Formula & Space group & Theory & E$_{vac}$ − E$_{F}$ [eV] \\
\hline
Mn$_{5}$ZrP$_{3}$(10$\bar{4}$) slab & P2$_{1}$/m, no. 11 & ML-r2SCAN+rVV10 & 4.05 \\